Estimates for ideal, clean interfaces

ML-predicted r²SCAN+rVV10 predicts that an α-Cr2O3(01-12)/hexagonal AlN(11-20) junction has a work of separation of 3.74 J/m².
ML-predicted r²SCAN+rVV10 predicts that Pnma SrZrO3(010) on P-4m2 InGaAs2(100) [zincblende (110)] has a work of separation of 0.76 J/m².
ML-predicted r²SCAN+rVV10 gives Cmcm InI(001) on C2/m ZnV2O6(001) a work of separation of 0.37 J/m².
ML-predicted r²SCAN+rVV10 predicts that a rhombohedral SrSn2As2(0001)/orthorhombic CaAg(001) junction has a work of separation of 1.15 J/m².
ML-predicted r²SCAN+rVV10 gives a rhombohedral AgScO2(01-12)/tetragonal MnO2(100) junction a work of separation of 1.15 J/m².
ML-predicted r²SCAN+rVV10 gives a monoclinic Ni3Sn4(20-1)/scheelite-type HfGeO4(112) junction (remark: this method failed a lab check: work of separation) a work of separation of 1.06 J/m².
ML-predicted r²SCAN+rVV10 predicts that Pnma Sb2S3(101) on Fm-3m NaCl(100) has a work of separation of 0.2 J/m².
ML-predicted r²SCAN+rVV10 gives a C40 TaGe2(10-10)/cubic YZn(100) junction a work of separation of 3.06 J/m².
ML-predicted r²SCAN+rVV10 gives a bcc Cr(100)/A15 Cr3Si(110) junction a work of separation of 4.75 J/m².
ML-predicted r²SCAN+rVV10 predicts that a tetragonal TaP(101)/fcc Rh(110) junction has a work of separation of 4.6 J/m².
ML-predicted r²SCAN+rVV10 predicts that Fd-3m LaNi2(100) on P63/mmc Ta3AlC2(0001) has a work of separation of 3.8 J/m².
ML-predicted r²SCAN+rVV10 predicts that an orthorhombic Ba5Sb4(201)/tetragonal InGaSb2(100) [zincblende (110)] junction has a work of separation of 0.98 J/m².
ML-predicted r²SCAN+rVV10 predicts that a bcc V(110)/orthorhombic BiInO3(010) junction (remark: this method failed a lab check: work of separation) has a work of separation of 3.95 J/m².
ML-predicted r²SCAN+rVV10 predicts that a cubic BaS(100)/cubic MgSe(100) junction has a work of separation of 0.45 J/m².
ML-predicted r²SCAN+rVV10 predicts that an orthorhombic Nb2C(100)/tetragonal Rb2CaH4(001) junction (remark: this method failed a lab check: work of separation) has a work of separation of 0.72 J/m².
ML-predicted r²SCAN+rVV10 gives a monoclinic Pt3Si(11-1)/tetragonal ThOTe(001) junction (remark: this method failed a lab check: work of separation) a work of separation of 1.15 J/m².
ML-predicted r²SCAN+rVV10 gives P-6m2 WN(10-12) on P4/nmm SrHCl(001) (remark: this method failed a lab check: work of separation) a work of separation of 0.63 J/m².
ML-predicted r²SCAN+rVV10 predicts that Al(111) deposited on Y-terminated aluminium diboride-structured YB2(11−21) (remark: this method has passed no lab check, and failed one on pairs that react) has a work of separation of 1.9 J/m².
ML-predicted r²SCAN+rVV10 gives a tetragonal Mn2Au(103)/A-type Nd2O3(0001) junction (remark: this method failed a lab check: work of separation) a work of separation of 1.32 J/m².
ML-predicted r²SCAN+rVV10 predicts that I4/mmm In(101) on Pm-3n V3Ge(100) has a work of separation of 2.4 J/m².
ML-predicted r²SCAN+rVV10 predicts that a perovskite Ti3AlC(100)/orthorhombic TiGe2(001) junction has a work of separation of 3.38 J/m².
ML-predicted r²SCAN+rVV10 predicts that Pb(001) on SrF2(110) (fluorite structure) (remark: this method failed a lab check: a work of adhesion's change between two substrates) has a work of separation of 0.28 J/m².
ML-predicted r²SCAN+rVV10 gives Ni(001) deposited on HfO2(110) (polar orthorhombic hafnia type) (remark: this method failed a lab check: a work of adhesion's change between two substrates) a work of separation of 2.22 J/m².
ML-predicted r²SCAN+rVV10 predicts that a hexagonal Ru(0001)/hexagonal CaAgAs(10-10) junction (remark: this method failed a lab check: work of separation) has a work of separation of 2.86 J/m².